Estimated by a model fitted to DFT

- zinc-blende GaAs (F-43m), N_As-Nb_Ga complex: ML-estimated HSE06 binding energy (positive if they attract) (between neutral defects) 0.5 eV
- w-AlN, nearest-neighbor pair of Be in place of one Al atom and As on the N site: ML-HSE06 binding energy (positive if they attract) (As_N(+1) + Be_Al(0) → As_N–Be_Al(+1)) 2.21 eV
- m-HfO2, Cu_Hf-Sc_Hf complex: ML-predicted HSE06 stabilization energy of the pair in Cu_Hf(0) + Sc_Hf(-1) → Cu_Hf–Sc_Hf(-1) 0.5 eV
- hafnon (HfSiO4), complex of a Ga atom occupying a Si site and a missing Hf atom: surrogate HSE06 binding energy (positive if they attract) (Ga_Si(-1) + v_Hf(-2) → Ga_Si–v_Hf(-3)) -0.1 eV